Surrogate-model predictions

Within ML-r²SCAN+rVV10, Nb3Si2(110) deposited on ditungsten carbide (010) is found to have a work of separation of 5.12 J/m².

Within ML-r²SCAN+rVV10, Fm-3m Ag(110) on P-3m1 SrZn2P2(10-11) (remark: this method failed a lab check: work of separation) is found to have a work of separation of 1.02 J/m².

cubic cadmium sulfide (100) deposited on lithium sulfide (110) was studied in ML-r²SCAN+rVV10, where its work of separation equals 0.59 J/m².

CuZn(110) on TiSi(110) (FeB structure) was studied in ML-r²SCAN+rVV10 (remark: this method has passed no lab check, and failed one on pairs that react), where its work of separation equals 2.47 J/m².

HfW2(110) deposited on CuBS2(101) was studied in ML-r²SCAN+rVV10 (remark: this method failed a lab check: work of separation), where its work of separation equals 3.22 J/m².

Within ML-r²SCAN+rVV10, zirconium(0001) deposited on MgAu(100) is found to have a work of separation of 3.16 J/m².

niobium diselenide (0001) deposited on iron carbide (110) was studied in ML-r²SCAN+rVV10, where its work of separation equals 1.47 J/m².

Within ML-r²SCAN+rVV10, gold(110) deposited on neodymium antimonide (100) is found to have a work of separation of 1.73 J/m².

Fddd Sc2Se3(001) on I-42d CuGaSe2(110) was studied in ML-r²SCAN+rVV10, where its work of separation equals 1.02 J/m².

Within ML-r²SCAN+rVV10, P63/mmc V2GaC(0001) on Fd-3m LaRh2(100) is found to have a work of separation of 3.85 J/m².

Within ML-r²SCAN+rVV10, P63/mmc Nb4AlC3(0001) on Fm-3m Be2C(111) (remark: this method failed a lab check: work of separation) is found to have a work of separation of 4.15 J/m².

palladium diantimonide (100) deposited on tetragonal barium titanate (100) was studied in ML-r²SCAN+rVV10 (remark: this method failed a lab check: work of separation), where its work of separation equals 0.57 J/m².

P4/mmm FePt(001) on F-43m TiPtSn(100) was studied in ML-r²SCAN+rVV10 (remark: this method failed a lab check: work of separation), where its work of separation equals 3.79 J/m².

Within ML-r²SCAN+rVV10, YGe3(010) deposited on HfPdSn(100) (remark: this method failed a lab check: work of separation) is found to have a work of separation of 2.57 J/m².

Within ML-r²SCAN+rVV10, calcium peroxide (001) deposited on lutetium pyrosilicate (010) is found to have a work of separation of 0.99 J/m².

Within ML-r²SCAN+rVV10, Fm-3m Ag(110) on Fddd Sc2S3(001) (remark: this method failed a lab check: work of separation) is found to have a work of separation of 0.92 J/m².

Within ML-r²SCAN+rVV10, dititanium nitride (110) deposited on LaCd(110) is found to have a work of separation of 2.15 J/m².

Within ML-r²SCAN+rVV10, TaNi3(010) deposited on aluminum antimonide (110) (remark: this method failed a lab check: work of separation) is found to have a work of separation of 3.05 J/m².

Within ML-r²SCAN+rVV10, Nb6C5(021) deposited on HfIr3(100) is found to have a work of separation of 4.39 J/m².

lanthanum scandate (100) deposited on titanium cobalt antimonide (110) was studied in ML-r²SCAN+rVV10, where its work of separation equals 2.26 J/m².

nickel carbide (10-14) deposited on LiPb(10-11) was studied in ML-r²SCAN+rVV10, where its work of separation equals 2.65 J/m².

Within ML-r²SCAN+rVV10, Al3Sc(111) on Nb2C(01−11) (anti-CdI2 structure) (remark: this method has passed no lab check, and failed one on pairs that react) is found to have a work of separation of 3.07 J/m².

Within ML-r²SCAN+rVV10, molybdenum phosphide (10-10) deposited on PdCu3(110) is found to have a work of separation of 2.96 J/m².

Ce(001) on MgF2(101) (rutile structure) was studied in ML-r²SCAN+rVV10 (remark: this method failed a lab check: a work of adhesion's change between two substrates), where its work of separation equals 0.78 J/m².

silver aluminum selenide (101) deposited on manganese(II) oxide (100) was studied in ML-r²SCAN+rVV10, where its work of separation equals 0.98 J/m².

Within ML-r²SCAN+rVV10, vanadium diboride (10-11) deposited on RbHoO2(10-11) (remark: this method failed a lab check: work of separation) is found to have a work of separation of 0.61 J/m².

LaPt2(111) deposited on Ba2PCl(0001) was studied in ML-r²SCAN+rVV10 (remark: this method failed a lab check: work of separation), where its work of separation equals 0.68 J/m².

Within ML-r²SCAN+rVV10, indium(001) deposited on Nb3S4(10-10) is found to have a work of separation of 1.47 J/m².

PtIn2(111) deposited on ZrRh3(100) was studied in ML-r²SCAN+rVV10, where its work of separation equals 2.83 J/m².

Within ML-r²SCAN+rVV10, YGe3(010) deposited on AgLaOS(001) (remark: this method failed a lab check: work of separation) is found to have a work of separation of 2.26 J/m².

YGa2(0001) deposited on cubic germanium telluride (111) was studied in ML-r²SCAN+rVV10 (remark: this method failed a lab check: work of separation), where its work of separation equals 2.01 J/m².

I4/mmm Pt2Si(100) on P6/mmm AlB2(0001) was studied in ML-r²SCAN+rVV10, where its work of separation equals 3.53 J/m².